Estimates, from a fitted model

Columns: ML-estimated Debye temperature [K]; ML-estimated Young's modulus [GPa]; ML-estimated melting point [K]; ML-estimated heat of formation [eV/atom]
intermetallic Zn3InCu6: 300, 120, 1019, -0.10
Mo5SiIn2: 355, 240, 1836, -0.09
Ba0.92Ni4Sb7.19Sn4.81: 266, 110, 1064, -0.31
zirconium niobium tantalum phosphide ZrNbTaP3: 473, 270, 2273, -1.2
intermetallic TiCrPd6: 329, 200, 1579, -0.34
sodium rhenium oxide NaReO3: 474, 220, 1579, -1.8
strontium gallium germanide Sr8Ga3.3Ge42.7 [Pm-3n, No. 223]: 271, 73, 842, -0.24
intermetallic ErMn3.68Yb0.32Al8: 467, 180, 1521, -0.35
OBi: 191, 76, 1064, -1.0
aluminum chromium carbide Al2Cr3C: 456, 210, 1617, -0.18
magnesium antimonide Mg5Sb4: 228, 44, 1143, -0.44
BaSiAg2Se4: 178, 41, 1191, -0.9
LaCo2B2C: 492, 200, 1863, -0.44
BaNbS: 234, 80, 1887, -1.3
intermetallic LaRh: 181, 57, 1487, -0.71
niobium telluride NbTe5: 159, 43, 1052, -0.28